Estimates, from a fitted model

Columns: ML-estimated band-gap energy [eV]; ML-estimated Debye temperature θ_D [kelvin]
barium magnesium sulfide BaMgS2 | 3.83 300
Ba3Ge2As4 | 0.86 230
Al0.76B0.24N | 5.97 980
Ba2Sb2Te3O2 | 1.17 180
Ba0.04Mn0.96PSe3 | 2.38 190
BiSF | 1.73 200
Cs2Cd(SO3)2 | 5.24 240
CuIn0.9Ga0.1Se2 | 1.06 230
Ag1.99B4Cu0.01O7 | 3.51 430
tin chromium oxide Sn0.98Cr0.02O2 | 3.74 550
Rb6SbTe4Cl | 1.90 130
AgAl0.2B0.8O2 | 2.91 340
CuPC2 | 1.96 360
CuCl0.8Br0.2 | 3.12 180
As2S0.01W0.99O6 | 2.79 310
YMgAsO (space group P4/nmm) | 2.05 400
PbSe0.42S0.58 | 0.30 170
zinc aluminum gallium oxide Zn0.365Al0.0272Ga0.4258O | 3.91 490
KScGe2S6 | 2.47 260
SrTiF6 (strontium hexafluorotitanate) | 5.70 340
gallium nickel sulfide GaNiS2 | 1.01 310
Nd2Te5O13 | 3.62 280
Zn4SiAs4 | 1.29 310
WS0.2Se1.8 | 1.66 240
ytterbium ruthenium iodide Yb0.85Ru0.15I2 | 2.07 120
barium strontium oxide Ba0.4Sr0.6O | 4.89 350
CAs3N4Br7 | 3.05 140
K2Pr2As2Se9 | 1.67 180
barium manganese oxide Ba2MnO4 | 1.39 340
barium indium tin selenide Ba4In4SnSe12 | 2.06 180
La4Ti3Se6O6 | 0.71 280
NaMg2B3O7 | 6.04 630